YZn11Ge (C2/m) by ML-r2SCAN => bulk elastic modulus 91 GPa
AcKTe2 (Fd-3m, No. 227), neutral Te monovacancy (VTe), Te-rich growth conditions by ML-r²SCAN+rVV10 => energy of formation 4.6 eV
BiSbO3 (C2/m, No. 12) by ML-HSE06 => estimated electronic band gap 2.7 eV
platinum(IV) sulfide (P-3m1, No. 164), N dopant on a S site (NS) by ML-r²SCAN+rVV10 with HSE06 band edges (remark: further charges may be stable) => trap level E_t − E_v (0/-) 0.9 eV